Machine-learning estimates, not calculations

According to estimated r2SCAN+rVV10, rhombohedral Bi2Te2S (0001) on a rhombohedral ZnPtF6 (01-12) substrate has an interface separation energy of 0.32 J/m2. According to estimated r2SCAN+rVV10, orthorhombic MoGe2 (001) on a tetragonal Dy2O2Te (101) substrate (remark: this method failed a lab check: work of separation) has an interface separation energy of 1.33 J/m2. At the estimated r2SCAN+rVV10 level, monoclinic Cu6Sn5 (001) on a hexagonal InN (10-10) substrate (remark: this method failed a lab check: work of separation) shows an interface separation energy of 2.08 J/m2. At the estimated r2SCAN+rVV10 level, R-3m KYS2(10-14) on Pm-3m BaSnO3(100) shows an interface separation energy of 2.05 J/m2. According to estimated r2SCAN+rVV10, α-Ta (111) on an orthorhombic perovskite SrNbO3 (010) substrate has an interface separation energy of 3.37 J/m2. At the estimated r2SCAN+rVV10 level, Pm-3m PbTiO3(110) on F-43m ZnSe(110) shows an interface separation energy of 1.11 J/m2. According to estimated r2SCAN+rVV10, Im-3m W(111) on Fddd Ag2SO4(001) (remark: this method failed a lab check: work of separation) has an interface separation energy of 2.36 J/m2. At the estimated r2SCAN+rVV10 level, tetragonal Mo2N (001) on a cubic Ar (100) substrate (remark: this method failed a lab check: work of separation) shows an interface separation energy of 0.26 J/m2. At the estimated r2SCAN+rVV10 level, trigonal Ti6O (0001) on a hexagonal C (0001) substrate shows an interface separation energy of 1.94 J/m2. At the estimated r2SCAN+rVV10 level, rhombohedral Ti8C5 (01-15) on a tetragonal Ta2Se (001) substrate shows an interface separation energy of 1.14 J/m2. At the estimated r2SCAN+rVV10 level, C49 HfGe2 (010) on a cubic Xe (111) substrate (remark: this method failed a lab check: work of separation) shows an interface separation energy of 0.3 J/m2. According to estimated r2SCAN+rVV10, trigonal AgScSe2 (10-10) on an orthorhombic PdF4 (110) substrate has an interface separation energy of 1.84 J/m2. At the estimated r2SCAN+rVV10 level, α-Ta (100) on a tetragonal NbP (001) substrate shows an interface separation energy of 6.38 J/m2. According to estimated r2SCAN+rVV10, β-BaB2O4 (11-20) on a trigonal SrZn2P2 (0001) substrate has an interface separation energy of 0.74 J/m2. At the estimated r2SCAN+rVV10 level, cubic HfN (100) on a cubic ThN (111) substrate shows an interface separation energy of 2.69 J/m2. According to estimated r2SCAN+rVV10, I41/amd Sn(110) on I-4 ZnIn2Se4(001) (remark: this method failed a lab check: work of separation) has an interface separation energy of 1.02 J/m2.